However they are worded, all statements below give machine-learned estimates of the named method's results, not calculations or measurements. Some random noise has been added.

We report the ML-estimated HSE06 binding energy (energy released when two neutral defects form a neutral pair) for F substituting for S adjacent to one Bi atom in place of a host S atom in MoS2 (P63/mmc) as about 1.03 eV.
Applied to a film of K(110) on Ta-ended TaN(0001) (tungsten carbide structure) with 8.4e14 Cl atoms per square centimetre at the interface (remark: not checked against measurements), ML-estimated r2SCAN gives the impurity-modified work of separation as about 0.4 J/m2.
For the segregation energy (minimum dopant energy over interface sites minus its energy within the semiconductor) for an extra H atom between lattice sites at the Si(001) face beneath a layer of amorphous Al2Mg2O5 (remark: an idealized interface; a learned potential made the glass), the ML-estimated r2SCAN value is -0.5 eV.
The ML-estimated r2SCAN segregation energy (negative when the best interface site is more stable than a site inside the semiconductor) for In substituting for Si at the plane of contact between ScSi and SiGe(110) (remark: an idealized interface) is about -0.85 eV.
For the nearest-neighbour pair of an extra vanadium atom between lattice sites and a single Cr interstitial in fluorite CeO2, the pair binding strength (energy by which the neutral pair lies below its separate neutral constituents) expected from ML-estimated HSE06 is about 1.2 eV.
